Estimates for ideal, clean interfaces

Calculations on cubic LuMg (100) deposited on Ruddlesden-Popper Ca3Ti2O7 (100) with estimated r2SCAN+rVV10 (remark: this method failed a lab check: work of separation) yield an interfacial work of separation of 2.56 J m-2. Calculations on γ′-Cu3Al (001) deposited on WC-type MoP (10-10) with estimated r2SCAN+rVV10 yield an interfacial work of separation of 2.34 J m-2. With estimated r2SCAN+rVV10, we obtain for cubic LaMg (111) deposited on orthorhombic SrZnO2 (001) (remark: this method failed a lab check: work of separation) an interfacial work of separation of 1.5 J m-2. Calculations on orthorhombic MoP2 (021) deposited on hexagonal Sr (0001) with estimated r2SCAN+rVV10 yield an interfacial work of separation of 1.95 J m-2. Calculations on I41/amd YSi2(101) on Pmc21 AlInN2(100) [wurtzite (11-20)] with estimated r2SCAN+rVV10 (remark: this method failed a lab check: work of separation) yield an interfacial work of separation of 2.42 J m-2. Calculations on B2 PrMg (100) deposited on hexagonal Sc5Si3 (0001) with estimated r2SCAN+rVV10 yield an interfacial work of separation of 2.06 J m-2. Calculations on Ru (0001) deposited on corundum-type In2O3 (11−20) with estimated r2SCAN+rVV10 (remark: this method failed a lab check: a work of adhesion's change between two substrates) yield an interfacial work of separation of 2.14 J m-2. Calculations on cubic VH2 (111) deposited on tetragonal Pd4S (001) with estimated r2SCAN+rVV10 yield an interfacial work of separation of 2.95 J m-2. Calculations on bcc W (100) deposited on cubic Hg3S2Cl2 (100) with estimated r2SCAN+rVV10 (remark: this method failed a lab check: work of separation) yield an interfacial work of separation of 3.43 J m-2. Calculations on cubic TiNiSn (110) deposited on cubic K2Pt (110) with estimated r2SCAN+rVV10 yield an interfacial work of separation of 1.7 J m-2. Calculations on hexagonal AuSn (10-10) deposited on rhombohedral Ni3Se2 (10-11) with estimated r2SCAN+rVV10 yield an interfacial work of separation of 1.04 J m-2. Calculations on perovskite PrScO3 (100) deposited on cubic Si (110) with estimated r2SCAN+rVV10 yield an interfacial work of separation of 1.87 J m-2. With estimated r2SCAN+rVV10, we obtain for P63/mmc Be(0001) on P63/mmc MnSb(10-10) an interfacial work of separation of 1.77 J m-2. Calculations on I4/mmm MoSi2(110) on Pca21 CoAsS(010) with estimated r2SCAN+rVV10 (remark: this method failed a lab check: work of separation) yield an interfacial work of separation of 1.83 J m-2. With estimated r2SCAN+rVV10, we obtain for trigonal CaZn2As2 (0001) deposited on hexagonal LaSeF (10-12) an interfacial work of separation of 0.88 J m-2. Calculations on Fm-3m SrO(100) on Fm-3m LiH(100) with estimated r2SCAN+rVV10 yield an interfacial work of separation of 0.46 J m-2. Calculations on MAX-phase Zr2InN (0001) deposited on rhombohedral GaF3 (10-14) with estimated r2SCAN+rVV10 (remark: this method failed a lab check: work of separation) yield an interfacial work of separation of 3.64 J m-2. Calculations on rhombohedral NaBiO3 (0001) deposited on cubic CdTe (111)B with estimated r2SCAN+rVV10 yield an interfacial work of separation of 0.61 J m-2. Calculations on Pnnm CrB4(100) on P42/mnm RuO2(101) with estimated r2SCAN+rVV10 yield an interfacial work of separation of 3.47 J m-2. Calculations on hexagonal Co (10-10) deposited on tetragonal MoSi2 (001) with estimated r2SCAN+rVV10 yield an interfacial work of separation of 3.93 J m-2. With estimated r2SCAN+rVV10, we obtain for I41/amd BaCu2O2(001) on P4/nmm BiOF(001) an interfacial work of separation of 0.71 J m-2. Calculations on P63/mmc Zr2InN(0001) on Fd-3m LaRu2(111) with estimated r2SCAN+rVV10 yield an interfacial work of separation of 2.57 J m-2. Calculations on orthorhombic Cu2GeTe3 (010) deposited on tetragonal CdSnP2 (110) with estimated r2SCAN+rVV10 (remark: this method failed a lab check: work of separation) yield an interfacial work of separation of 1.19 J m-2. Calculations on Ni (001) deposited on LiYF4 (101) with estimated r2SCAN+rVV10 (remark: this method failed a lab check: a work of adhesion's change between two substrates) yield an interfacial work of separation of 0.62 J m-2.